The ML-estimated Debye temperature θ_D of Li₀.₃Ta₀.₃Nb₀.₇S₂ lies near 279 K. The room-temperature ML-estimated Debye temperature θ_D in W₀.₃Nb₀.₇B₄.₂ is 916 K. RhPbLi₂ is described by an ML-estimated Debye temperature of 214 K. Quick answer: Sr2FeOsO6 has a room-temperature ML-estimated Debye temperature θ_D of 423 kelvins. By comparison, the ML-estimated Debye temperature θ_D of MnSr₂Si₂N is 331 kelvin.